Ti in Ru at 600 K
functional: ML-DFT (r2SCAN)
free energy change per solute atom on segregation from the bulk to grain boundaries: -0.3 eV

rhombohedral Ba₄Zn₅Si₁₉Ni₂Au₃ (#161)
functional: ML-DFT (r2SCAN)
predicted E_g: 0.0 eV

Nb₂Se/6H-SiC(0001) Schottky contact
functional: ML-r2SCAN with HSE06 band edges
remark: this method failed a lab check
Schottky barrier Φ_n: 0.6 eV

cubic LiZrNi₄(100) slab (#216)
functional: ML-BEEF-vdW, on RPBE's structures
BEEF-vdW chlorine adsorption energy E_ads: -2.1 eV

hexagonal Rb₃Te₂S(101̄0) slab (#189)
functional: an ML model of the study of adsorption in HSE06+D4 (starting from r2SCAN+rVV10's structures)
adsorption energy ΔE_O calculated with HSE06+D4: 1.4 eV

RbBaCoH6 (F-43m), (100) surface
functional: ML-r2SCAN+rVV10
surface energy per unit area: 0.6 J/m2

Al15VBa8O48 (P312)
functional: ML-hybrid DFT (HSE06)
predicted E_g: 3.6 eV

tetragonal HfTaTe(001) slab (#139)
functional: ML-DFT (r2SCAN)
surface energy per unit area: 0.1 J/m2

NiTe₂ contact to monolayer InSe
functional: ML-r2SCAN+rVV10 with HSE06 band edges
remark: this method failed a lab check
Schottky barrier Φ_n: 0.5 eV

orthorhombic YScAl₂O₆(010) slab (#31)
functional: an ML model of the study of adsorption in HSE06 (starting from r2SCAN's structures)
HSE06 ΔE_ads(F): 0.4 eV

orthorhombic Ba₂GeCN₄ (#55)
functional: ML-DFT (r2SCAN)
B_0: 69 GPa

Cd₃Ta/a-HfO₂ interface, with 4.5 O/nm² at the interface
functional: ML-DFT (r2SCAN)
remark: a learned potential made the glass; this method failed a lab check
effective work function: 4.4 eV

fcc Pt(110) on cubic HoTe(100)
functional: ML-r2SCAN+rVV10
remark: this method failed a lab check
work of separation: 3.5 J/m2

W3Zr on amorphous HfO2 with 4.5 O/nm² between them
functional: ML-DFT (r2SCAN)
remark: a learned potential made the glass; this method failed a lab check
effective work function: 3.9 eV

monoclinic Ag₂Cu₃F₈ (#12), at 300 kelvin
functional: ML-r2SCAN+U
monoisotopic lattice thermal conductivity: 1.1 W m⁻¹ K⁻¹

tetragonal Ti₂InCuPt₄O₂(111) slab (#123)
functional: an ML model of the study of adsorption in HSE06 (starting from r2SCAN's structures)
ΔE_ads(OH) at the HSE06 level: -0.8 eV

orthorhombic Mn₅Ge₂ (#72), neutral manganese vacancy, Mn-rich chemical potentials
functional: ML-DFT (r2SCAN)
ΔE_f: 0.7 eV

hexagonal TiB₂(0001) on cubic ZnS(110)
functional: ML-r2SCAN+rVV10 with HSE06 band edges
remark: this method failed a lab check
Schottky barrier Φ_n: 0.8 eV

BaCaPtBi (R3m)
functional: ML-r2SCAN+rVV10
B_0: 37 GPa

orthorhombic BiP₄S₃I (#64)
functional: ML-r2SCAN+rVV10
B_0: 18 GPa

orthorhombic BiCuZrS₃ (#19), copper-on-zirconium antisite
functional: ML-hybrid DFT (HSE06)
remark: further charges may be stable
transition level ε(0/1−) measured from the VBM: 0.2 eV

AgCrS2 (R3m)
functional: ML-hybrid DFT (HSE06)
high-frequency dielectric constant ε_∞: 9

rhombohedral Y₃Li₄InS₈ (#166)
functional: ML-hybrid DFT (HSE06)
predicted E_g: 2.0 eV

triclinic Na₄Cu₂MnTiO₈ (#2), neutral oxygen vacancy, O-rich chemical potentials
functional: ML-DFT (r2SCAN)
ΔE_f: 2.8 eV